Task: estimate the ML-RPBE result for the (101) facet of TaMnNb5B8 in I4/m, no. 87.
Answer: ΔE_N (RPBE) -1.57 eV

Q: What does ML-r2SCAN+rVV10 give for Ba2Sr3SnP2 in P-1?
A: The incompressibility is 30.2 GPa.

Q: What does ML-r2SCAN+rVV10 with HSE06 band edges give for P63/mmc V2GaC(0001) on P63mc ZnS(0001)A (remark: this method failed a lab check)?
A: The n-type barrier height is 1.53 eV.

Q: What does ML-r²SCAN give for the ZrGe2–H-terminated diamond(111) interface?
A: The interface energy per unit area is 0.25 J/m².

Q: What does ML-r2SCAN+D3 give for amorphous Ge9Si10Te81 (remark: a learned potential made the glass)?
A: The predicted E_g excluding tail states is 1.00 eV.

Q: What does ML-r2SCAN+rVV10 give for Rb3InBr4 in I4/mmm, no. 139?
A: The valence-band hole effective mass is 0.50 m_e.

Q: What does ML-r2SCAN+rVV10 with HSE06 band edges give for F-43m AlSb(110) on P2/c GdTaO4(001), fit 3 (remark: 4f levels left out)?
A: The valence-band offset (AlSb minus GdTaO4) is 4.20 eV.

Q: What does ML-r2SCAN+U+rVV10 give for the (01-12) facet of Li3AgF6 in R-3, no. 148?
A: The γ_surf is 0.49 J/m².

Q: What does ML-r²SCAN give for the (201) surface of Ni4CdSi2 in P42/mnm?
A: The γ_surf is 1.62 J/m².

Q: What does ML-r²SCAN give for Sc3Ni3BW2 in Pm-3m, no. 221?
A: The intrinsic resistivity at 300 K is 71 uOhm cm.

Q: What does ML-r²SCAN give for Mn3Ni3Al2 in R3m, no. 160?
A: The incompressibility is 137 GPa.

Task: estimate the ML-r²SCAN result for Lu4C3 in I-43d, no. 220.
Answer: incompressibility 104 GPa

Task: estimate the ML-r2SCAN+rVV10 result for Mn2InTiTe5 in Pm.
Answer: bare plasma frequency ω_pl 1.00 eV

Task: estimate the ML-r2SCAN+rVV10 result for amorphous As20Sb19Se44Te17 (remark: a learned potential made the glass).
Answer: ρ 5.07 g cm⁻³

Task: estimate the ML-r2SCAN+rVV10 result for K3Ba10Si3Ag3P14 in Cmme, no. 67.
Answer: valence-band hole effective mass 1.10 m_e

Task: estimate the ML-HSE result for amorphous Si0.88Ta0.12O1.03N0.687 (remark: a learned potential made the glass).
Answer: predicted E_gap (incl. tail states) 3.35 eV